Predictions of a model fitted to DFT for materials that may not exist (not simulated directly).

[ML-r2SCAN shifted to the HSE06 gap] Ga7Cu3Te6S6 (space group I-4): long-wavelength birefringence = 0.030